Surrogate-model predictions

Task: estimate the ML-estimated r2SCAN result for diffusing I interstitials with charge -1 in SiC (F-43m) (3C).
Answer: hopping barrier for long-range diffusion 1.4 eV

Task: estimate the estimated HSE06 result for a nearest-neighbor pair of Na in place of one Hf atom and Be in place of one Hf atom in polar orthorhombic HfO2 (remark: shallow levels aren't counted).
Answer: transition level above valence band (-2/-3) 1.81 eV